# Machine-learning estimates for materials that may not exist (not first-principles results)

ML-DFT (r2SCAN) predicts that rhombohedral La4Ag2ZnTe in R-3m has a plasma frequency ω_p of 2.6 eV. ML-DFT (r2SCAN) predicts that tetragonal Ba6Hf2Te2Pd5 in P-4 has a plasma frequency ω_p of 1.4 eV. ML-DFT (r2SCAN) gives Ni8Bi in I4/mmm a plasma frequency ω_p of 4.4 eV. ML-DFT (r2SCAN) gives tetragonal HoFeSi in P4/nmm a plasma frequency ω_p of 2.4 eV.